These calculated values have been blurred a little, so none is exact

Compound; Symmetry; System; Functional; Remark; Result
monoclinic HfO2; P21/c; C on O's site next to Ca on Hf's site; approximate HSE06; the host may rearrange around C_O–Ca_Hf(+1); transition level below conduction band (+2/+1) 2.89 eV
MgO (magnesium oxide); -; gallium on the magnesium site complexed with scandium on the magnesium site; approximate HSE06; -; transition level below conduction band (+2/0) 1.53 eV
3C-SiC; F-43m; B on C's site next to a vacancy of C; approximate HSE06; -; transition level below conduction band (+1/0) 0.08 eV
low quartz (silica); -; gallium on the silicon site complexed with nitrogen on the oxygen site; approximate HSE06; -; transition level below conduction band (0/-1) 4.87 eV